Estimates, from a fitted model

Columns: ML-estimated atomic volume [Å³]; ML-estimated thermal conductivity λ [W/(m K)]
rhodium copper bromide Rh2CuBr8: 26, 1.1
FeGe0.5C1.5S2N2: 18.1, 3.2
La0.92Nd0.08CrAsO: 18.3, 2.8
palladium phosphide PdP4: 17.4, 12
CeH18S2O17: 9.6, 1.5
BaCuF10Na3Tl: 13.9, 1.1
CdI4Pd2: 32, 1.0
Eu3As2Se8: 26, 0.9
Cu11Te3: 15.7, 17
CdH8Li2O8Te4: 13.5, 1.0
Bi4Cu3F4H8N2O12: 11.3, 1.1
Cr2H4KO10Sc: 12.3, 1.9
hafnium silver fluoride HfAg2F6: 13.7, 1.0
C4Fe2K6O16S: 13.8, 1.8
SmCu0.29Ru0.71AsO0.85H0.15: 16.6, 2.9
F2S3Zr2: 18.3, 2.7